Estimated by a model fitted to DFT

Q: What does estimated r2SCAN+rVV10 give for R3̄m Bi₂Se₃(0001) covered by Pm3̄m CoGa(110) (remark: this method failed a lab check: work of separation)?
A: The work of separation W_sep is 0.77 J/m².

Task: estimate the estimated r2SCAN+rVV10 result for P63/mmc Co(10-10) on P63mc GaN(10-10) (remark: this method failed a lab check: work of separation).
Answer: work of separation W_sep 2.17 J/m²